Nb<sub>2</sub>ZnBi<sub>4</sub>O<sub>12</sub> (space group #44) by ML-r2SCAN0 (remark: without LO-TO splitting) => top optical phonon 866 cm⁻¹
Si0.875Ge0.125/Sn on Si0.03Ge0.97(001) by ML-HSE06 + spin-orbit coupling (remark: this method failed a lab check) => electron barrier from the first layer into the second 0.6 eV